# Output of a DFT surrogate (not calculations)

ML-r2SCAN+rVV10 with HSE06 band edges predicts that a film of cubic zinc sulfide (110) on cubic lanthanum oxide (110) has a valence offset (film less substrate) of 1.40 eV.

ML-r2SCAN+rVV10 with HSE06 band edges gives bismuth selenide monolayer supported on PdBi2 (remark: this method failed a lab check) an electron barrier of -0.83 eV.

ML-G0W0 with spin-orbit coupling predicts that Cs2V3Mo3Te3Se3 (space group P21/c) has an estimated band gap of 0.43 eV.

ML-r2SCAN predicts that a (001) slab of Dy2SiO (space group I41/amd) has a surface energy of 0.97 J/m².

ML-r2SCAN with HSE06 band edges predicts that La on Sr's site in Sr3(BO3)P (space group P63/mmc) (in the growth that favours it most) (remark: further charges may be stable) has a formation energy with Fermi level in mid gap of 0.02 eV.

ML-r2SCAN+rVV10 with HSE06 band edges gives Mo(110) on LiYF4(101) (scheelite structure) an electron barrier of 3.72 eV.

ML-r2SCAN with HSE06 band edges gives a chlorine dopant on an oxygen site in Li3PaO4 (space group C2/c) (remark: further charges may be stable) a transition level above valence band (+1/0) of 3.70 eV.

ML-DD-RSH-CAM gives Th on Cs's site in Cs2ThO3 (space group Cmcm) (remark: further charges may be stable) a transition level above valence band (0/-1) of 5.80 eV.

ML-r2SCAN predicts that a (001) slab of ZrLu3Fe2C2 (space group Amm2) has an adsorption energy of F by r2SCAN of -3.20 eV.

ML-r2SCAN predicts that ZrGa on AlGaN2(10-10) has an interface energy of 0.98 J/m².

ML-r2SCAN on a learned potential's paths gives scandium vacancy diffusion in ScIrBi (space group P-62m) (path: the easiest) a migration barrier of 2.15 eV.

ML-r2SCAN with hybrid band edges gives amorphous Si0.8B0.2O1.9 on 4H-SiC (remark: a learned potential made the glass; this method failed a lab check) an electron barrier of 3.29 eV.

ML-r2SCAN gives melt-quenched amorphous 36ZnO-33WO3-22SiO2-9GeO2 (mol%) (remark: a learned potential made the glass) a static dielectric constant of 8.6.

ML-r2SCAN+rVV10 predicts that Fm-3m Ag(100) on I41/a SrWO4(001) (remark: this method failed a lab check) has a work of separation of 0.52 J/m².

ML-r2SCAN predicts that CaNbF7 (space group P21/m) (remark: without LO-TO splitting) has a highest zone-center phonon of 674 cm⁻¹.

ML-r2SCAN gives CsNdTe2 (space group R-3m) an electronic permittivity by r2SCAN of 5.89.